These calculated values have been blurred a little, so none is exact.

Here the segregation energy from bulk GaN for the Bi-on-N substitutional defect at the interface of Al₀.₂₅Ga₀.₇₅N on (0001)-oriented GaN (sheet concentration of 0.95×10¹⁴ atoms/cm²) is given by approximate r2SCAN as 0.02 eV.
Modelling a complex of Sr substituting for La and Sr substituting for La in hexagonal La₂O₃ (P3̄m1, #164) with approximate HSE06, one finds that the Eb ((Sr_La–Sr_La)²⁻ formed from Sr_La⁻ + Sr_La⁻, isolated defects minus complex) is about 0.17 eV.
Here the segregation energy normalized by the number of defects for a Σ9(114) grain boundary in Mo, second form, with its roomy atom taken out and its tight atom taken out is given by approximate LDA (VASP, on a learned potential's structure, mesh ang: 45) as -2.64 eV.
The approximate r2SCAN segregation energy from bulk Si₀.₇₅Ge₀.₂₅ for Li as an interstitial at the interface of Si0.75Ge0.25 on Si(001) (1.69×10¹⁴ per cm²) (remark: the alloy is an ordered stand-in) is 0.03 eV.
Question: For Al on Ga's site next to interstitial H in wurtzite GaN (P63mc), what is the Eb (neutral pair from neutral constituents, isolated defects minus complex) in approximate HSE06? Answer: -0.14 eV.
For P substituting for Si on the film side of the interface between Si and amorphous Ni₀.₅₀Si₀.₅₀ (sample 2, site 1, coordinated by 3 Ni and 4 Si), the electron Schottky barrier shift ΔφBn at the approximate HSE06 + spin-orbit coupling level of theory is about -0.12 eV.
Approximate PBE0 | a complex of Si substituting for Al and an Al vacancy in 2H-AlN | trap level Et − Ev (2−/−) | 3.20 eV
In this work, the trap level Et − Ev (−/0) for a complex of Sn substituting for Si and a Li interstitial defect in alpha-quartz SiO₂ (P3₂21, #154) (remark: the host may rearrange around Sn_Si–Li_i(-1)) at the approximate HSE06 level is about 5.2 eV.
Within the approximate HSE06 approximation, the Eb (neutral pair from neutral constituents, isolated defects minus complex) for a complex of Si substituting for Al and Zr substituting for Al in alpha-Al₂O₃ takes the value about 2.63 eV.
Approximate r2SCAN W_sep (unrelaxed) for a FePt gate electrode on a-ZrO₂ (remark: a learned potential made the glass): about 1.89 J/m².
The short answer is that the approximate r2SCAN segregation energy at the most favorable site for tantalum in rhodium at 550 K is -0.39 eV.
Property: Eb (neutral pair from neutral constituents, isolated defects minus complex); system: a complex of Sn at a substitutional site and a Li interstitial defect in diamond-cubic Ge; approximate HSE06 value: -0.23 eV.
For the Eb (p-type limit, EF = Ev, isolated defects minus complex) for Cd on In's site next to Mg on In's site in zinc-blende InP (F-43m) (remark: the host may rearrange around Cd_In–Mg_In(0)), the approximate HSE06 value is -0.49 eV.
Here the electron barrier height for Ti₂Ga₃/3C-SiC (001) (remark: this method failed its lab check) is given by approximate r2SCAN with HSE06 band edges as about 0.58 eV.
Checked the approximate HSE06 energy of an interstitial in Si away from the interface, relative to the main interface site for Br_i at the Si₀.₅Ge₀.₅/Si(111) heterointerface (sheet concentration of 1.95×10¹⁴ atoms/cm²) (remark: another sort of site lies lower; the alloy is an ordered stand-in) and got about 0.24 eV.
Property: trap level Et − Ev (−/0); system: a complex of Sc substituting for Zr and Ta substituting for Zr in baddeleyite (ZrO₂); approximate HSE06 value: 5.00 eV.
